Rough figures, taken from calculations and perturbed at random

HfZrO4 in Pc, substitutional Ta on the Hf site directly beside Si occupying one Hf site, an ordered alloy by approximate HSE06 => binding energy (positive if they attract) (Si_Hf(0) + Ta_Hf(+1) → Si_Hf–Ta_Hf(+1)) 0.59 eV
wurtzite GaN, substitutional In on the Ga sublattice paired with interstitial N by approximate HSE06 => defect-pair binding energy for In_Ga(0) + N_i(0) → In_Ga–N_i(0) -0.41 eV
monoclinic HfO2, nearest-neighbor pair of indium on the hafnium site and aluminum in place of one hafnium atom by approximate HSE06 (remark: the host may rearrange around Al_Hf–In_Hf(0)) => binding energy for all-neutral constituents 1.79 eV
alpha-quartz SiO2 in P3221, complex of Hf at a Si site and substitutional Mg on the Si sublattice by approximate HSE06 => charge-conserving binding energy for Hf_Si(0) + Mg_Si(-1) → Hf_Si–Mg_Si(-1) 1.07 eV
4H-SiC, one P atom in place of a host Si atom and Ti substituting for Si on neighbouring sites by approximate HSE06 => energy gain upon P_Si(+1) + Ti_Si(0) → P_Si–Ti_Si(+1) 0.16 eV
wurtzite AlN, Li_Al substitution paired with a Zn_Al substitution by approximate HSE06 => stabilization energy of the pair in Li_Al(0) + Zn_Al(0) → Li_Al–Zn_Al(0) 0.45 eV
m-ZrO2, Cl_O-F_O complex by approximate HSE06 => binding energy (positive if they attract) (Fermi level at mid-gap) -0.22 eV
zinc-blende GaAs in F-43m, missing Ga atom beside substitutional Zn on the Ga sublattice by approximate HSE06 (remark: Zn_Ga–v_Ga can rearrange into a lower defect; v_Ga can rearrange into a lower defect) => energy released by the reaction Zn_Ga(-1) + v_Ga(-2) → Zn_Ga–v_Ga(-3) -0.17 eV
monoclinic Ga2O3, first-neighbour pair formed by the C_O substitutional defect and S on the O sublattice by approximate HSE06 => binding energy (Fermi level at mid-gap) 0.39 eV
crystalline InGaZnO4, with Ga and Zn ordered in rows, 1NN complex of one Si atom in place of a host Ga atom with one Zn atom in place of a host Ga atom by approximate HSE06 => energy gain upon Si_Ga(+1) + Zn_Ga(0) → Si_Ga–Zn_Ga(+1) 0.08 eV
alpha-Al2O3 in R-3c, 1NN complex of La at a site normally held by Al with the Cl-on-O substitution by approximate HSE06 => neutral complex dissociation energy 1.03 eV